Approximate values from a learned model for materials that may not exist:

a-W$_{26.5}$Ca$_{5}$O$_{36.3}$N$_{32.2}$ by ML-r²SCAN+rVV10 (remark: a learned potential made the glass) -> formation energy -1.6 eV/atom
PbRh on amorphous ZrO2 by ML-r2SCAN (remark: a learned potential made the glass) -> unrelaxed work of separation 0.2 J/m²
Hg13O33 (space group C2/m) by ML-r2SCAN -> shear modulus 12 GPa
Cu1 O1 P1 (space group Pnma), (100) slab by ML-r2SCAN -> ionization energy 4.5 eV
Gd1 Pd1 Sb1 (space group F$\bar{4}$3m) by ML-r2SCAN -> mean electron mass 0.6 m_e
Al28 Hf15 Mn5 Zr4 (space group R$\bar{3}$c) by ML-PBEsol -> bulk modulus 132 GPa
Al1 Ru6 Ti5 (space group Immm), (011) slab by ML-r2SCAN -> work function 3.9 eV
a-Se-Ge-Sb-Si (26 at.% Ge, 13 at.% Sb and 11 at.% Si, balance Se) by ML-r²SCAN+D3 (remark: a learned potential made the glass) -> formation energy -0.2 eV/atom
Cs1 Ho3 Te5 (space group Pnma), temperature: 300 by ML-r²SCAN+rVV10 -> mean lattice thermal conductivity with one isotope of each element at 300 K by the Boltzmann equation in r2SCAN 0.8 W/(m K)
TiCu4Zn (space group F-43m) by ML-r2SCAN -> shear modulus 72 GPa
Au2 Ni1 Te1 (space group P$\bar{6}$m2), (11$\bar{2}$0) slab by an ML model of the study of adsorption in HSE06+D4 (starting from r²SCAN's structures) -> adsorption energy of N by HSE06+D4 1.5 eV
1L-MoSSe (S side down) contacted by rhodium(110) by ML-r²SCAN+rVV10 -> unrelaxed work of separation 1.8 J/m²
Ge1 S1 Te1 (space group P2$_{1}$/c) by ML-r²SCAN+rVV10 -> shear modulus 10 GPa
La2 Mg2 O18 Ti1 Zn11 (space group Cm) by ML-HSE06 -> electronic permittivity 3.7
Ca9As2Se6 (space group P-31m), Ca migration by the vacancy mechanism, charge: 1, path: the easiest by ML-HSE06 on a learned potential's paths -> migration barrier 0.9 eV
K2 S6 Ti1 Y2 (space group C2/m) by ML-r2SCAN -> hole mass 0.7 m_e
rhombohedral CuRhO$_{2}$(01$\bar{1}$2) with a trigonal praseodymium oxyselenide (0001) overlayer by ML-r²SCAN+rVV10 with HSE06 band edges (remark: 4f levels left out) -> valence offset (film less substrate) 0.1 eV
Al20 Cr2 Ho1 (space group Fd$\bar{3}$m) by ML-r2SCAN -> plasma frequency 2.9 eV
Ca4 Hf3 O12 Ti1 (space group R$\bar{3}$) by ML-HSE06 -> estimated band gap 5.2 eV
film of hexagonal carbon(0001) on cubic AuZn(110) by ML-r²SCAN+rVV10 (remark: this method failed a lab check) -> work of separation 0.4 J/m²
film of A15 trichromium silicide (100) on CrB-type nickel monoboride (111) by ML-r²SCAN+rVV10 (remark: this method failed a lab check) -> work of separation 4.1 J/m²
Au1 Sn3 (space group Pnma), (101) slab by ML-r2SCAN -> work function 4.3 eV
cobalt(0001) bonded to Ca-terminated calcium zirconate (010) by ML-r²SCAN+rVV10 with HSE06 band edges -> electron barrier 1.9 eV
FeGe on Si(111), with segregated Ir by ML-r2SCAN -> interface energy 0.5 J/m²